Compound, Space group, Theory, Result
InGeO₂, "Pc, monoclinic", ML-r2SCAN+U, Young's modulus E 74 GPa
Na₂NiGaF₇, "Pnma, orthorhombic", ML-r2SCAN+U, E(next same-spin CB) − E(lowest CB) 0.03 eV
Cs8Pb7ZnO12, R3, ML-r2SCAN+rVV10, average volume per atom 25.9 A^3/atom
YPt₃In₂, "P6/mmm, hexagonal", ML-r2SCAN meta-GGA, interband imaginary permittivity ε″ at 3 eV 9.6